Machine-learning estimates, not calculations

Calculations on P42/mnm Ti2N(210) on Fm-3m NiSi2(110) with surrogate r2SCAN+rVV10 yield a W<sub>sep</sub> of 3.3 J/m^2.
Calculations on orthorhombic SiS<sub>2</sub> (010) covered by marcasite-type NiSb<sub>2</sub> (010) with surrogate r2SCAN+rVV10 (remark: this method failed a lab check: work of separation) yield a W<sub>sep</sub> of 0.2 J/m^2.
Calculations on Fm-3m Pt(100) on C2/m Sr2Ru3O10(10-1) with surrogate r2SCAN+rVV10 yield a W<sub>sep</sub> of 2.3 J/m^2.
Calculations on D022 NbGa<sub>3</sub> (112) covered by tetragonal Ta<sub>5</sub>Si<sub>3</sub> (101) with surrogate r2SCAN+rVV10 yield a W<sub>sep</sub> of 3.5 J/m^2.
With surrogate r2SCAN+rVV10, we obtain for δ-Ni<sub>2</sub>Si (001) covered by hexagonal Pt<sub>2</sub>B (10-10) a W<sub>sep</sub> of 3.5 J/m^2.
Calculations on hcp Os (0001) covered by tetragonal MoO<sub>2</sub> (101) with surrogate r2SCAN+rVV10 yield a W<sub>sep</sub> of 3.3 J/m^2.
Calculations on Fd-3m LaRu2(111) on Imm2 SrSi6N8(010) with surrogate r2SCAN+rVV10 (remark: this method failed a lab check: work of separation) yield a W<sub>sep</sub> of 2.2 J/m^2.
Calculations on monoclinic Cu<sub>2</sub>SnS<sub>3</sub> (010) covered by cubic CoGa (110) with surrogate r2SCAN+rVV10 (remark: this method failed a lab check: work of separation) yield a W<sub>sep</sub> of 1.3 J/m^2.
Calculations on orthorhombic YGe<sub>3</sub> (010) covered by CsCl-type PrCd (110) with surrogate r2SCAN+rVV10 yield a W<sub>sep</sub> of 2.3 J/m^2.
With surrogate r2SCAN+rVV10, we obtain for hexagonal Hf (0001) covered by tetragonal CrO<sub>2</sub> (110) a W<sub>sep</sub> of 4.8 J/m^2.
With surrogate r2SCAN+rVV10, we obtain for NaCl-type LuN (100) covered by rock-salt MgO (100) a W<sub>sep</sub> of 0.6 J/m^2.
With surrogate r2SCAN+rVV10, we obtain for cubic Xe (100) covered by trigonal Ta<sub>2</sub>C (10-10) (remark: this method failed a lab check: work of separation) a W<sub>sep</sub> of 0.3 J/m^2.
Calculations on tetragonal CuMnAs (001) covered by cubic NbO (100) with surrogate r2SCAN+rVV10 yield a W<sub>sep</sub> of 3.3 J/m^2.
Calculations on hexagonal WSe<sub>2</sub> (0001) covered by tetragonal CsAgO (110) with surrogate r2SCAN+rVV10 yield a W<sub>sep</sub> of 0.3 J/m^2.
With surrogate r2SCAN+rVV10, we obtain for Pm-3m AuZn(110) on I4/mmm La2O2Te(103) (remark: this method failed a lab check: work of separation) a W<sub>sep</sub> of 1.1 J/m^2.
With surrogate r2SCAN+rVV10, we obtain for scheelite-type ZrGeO<sub>4</sub> (112) covered by orthorhombic CaSO<sub>4</sub> (001) a W<sub>sep</sub> of 0.9 J/m^2.
Calculations on rhombohedral InF<sub>3</sub> (10-14) covered by cubic Sr<sub>3</sub>SnO (100) with surrogate r2SCAN+rVV10 (remark: this method failed a lab check: work of separation) yield a W<sub>sep</sub> of 3 J/m^2.
Calculations on tetragonal MgF<sub>2</sub> (101) covered by cubic Laves phase PrPt<sub>2</sub> (111) with surrogate r2SCAN+rVV10 (remark: this method failed a lab check: work of separation) yield a W<sub>sep</sub> of 1.1 J/m^2.
With surrogate r2SCAN+rVV10, we obtain for the TiAl-terminated Ti<sub>3</sub>AlC (001)/Be (0001) interface (remark: this method has passed no lab check, and failed one on pairs that react) a W<sub>sep</sub> of 2.8 J/m^2.
Calculations on rhombohedral Pd<sub>20</sub>Te<sub>7</sub> (11-20) covered by δ-Ni<sub>2</sub>Si (100) with surrogate r2SCAN+rVV10 yield a W<sub>sep</sub> of 3 J/m^2.
Calculations on tetragonal HfO<sub>2</sub> (100) covered by tetragonal TiAl (101) with surrogate r2SCAN+rVV10 (remark: this method failed a lab check: work of separation) yield a W<sub>sep</sub> of 1.8 J/m^2.
Calculations on P6/mmm TiB2(10-12) on P63/mmc MnBi(10-10) with surrogate r2SCAN+rVV10 yield a W<sub>sep</sub> of 2.2 J/m^2.
Calculations on Cu(001) on CeO2(110) (fluorite structure) with surrogate r2SCAN+rVV10 (remark: this method failed a lab check: a work of adhesion's change between two substrates) yield a W<sub>sep</sub> of 1.3 J/m^2.
Calculations on the PdSi (011)/Ce (001) interface with surrogate r2SCAN+rVV10 (remark: this method has passed no lab check, and failed one on pairs that react) yield a W<sub>sep</sub> of 3.1 J/m^2.
With surrogate r2SCAN+rVV10, we obtain for hexagonal NbSe<sub>2</sub> (0001) covered by cubic TiN (100) a W<sub>sep</sub> of 1.4 J/m^2.
Calculations on tetragonal Cu<sub>2</sub>WS<sub>4</sub> (001) covered by hexagonal Ru (10-10) with surrogate r2SCAN+rVV10 (remark: this method failed a lab check: work of separation) yield a W<sub>sep</sub> of 2 J/m^2.
With surrogate r2SCAN+rVV10, we obtain for Cmc21 Ca3Ti2O7(110) on Fm-3m Li2O(111) a W<sub>sep</sub> of 0.8 J/m^2.
With surrogate r2SCAN+rVV10, we obtain for orthorhombic AgCuS (001) covered by rutile IrO<sub>2</sub> (100) (remark: this method failed a lab check: work of separation) a W<sub>sep</sub> of 1.6 J/m^2.
Calculations on CsCl-type HoHg (111) covered by α-W (100) with surrogate r2SCAN+rVV10 yield a W<sub>sep</sub> of 3.5 J/m^2.
Calculations on Pm-3m ZrRu(100) on Pm-3m YPd3(100) with surrogate r2SCAN+rVV10 yield a W<sub>sep</sub> of 4.4 J/m^2.
With surrogate r2SCAN+rVV10, we obtain for the Mo<sub>5</sub>Si<sub>3</sub> (101)/Al (111) interface (remark: this method has passed no lab check, and failed one on pairs that react) a W<sub>sep</sub> of 3.3 J/m^2.
Calculations on tetragonal TiAl<sub>3</sub> (101) covered by orthorhombic Ag<sub>3</sub>Sn (001) with surrogate r2SCAN+rVV10 yield a W<sub>sep</sub> of 2.4 J/m^2.